Estimates for ideal, clean interfaces

{"formula": "Be(10-10)/Ba2ZrO4(001) stack", "xc": "ML-predicted r²SCAN+rVV10", "remark": "this method failed a lab check: work of separation", "work of separation [J/m²]": 1.08}
{"formula": "VTc(100)/TiN(100) stack", "xc": "ML-predicted r²SCAN+rVV10", "work of separation [J/m²]": 5.33}